Ir(001) on a Ti5Si3(10−10) (Mn5Si3 type) substrate by ML-r2SCAN+rVV10 (remark: this method failed a lab check) => work of interfacial separation per unit area 5.86 J m⁻²
Cu(111) on Li2SiO3(100) (lithium metasilicate structure) by ML-r2SCAN+rVV10 (remark: this method failed a lab check) => work of interfacial separation per unit area 0.50 J m⁻²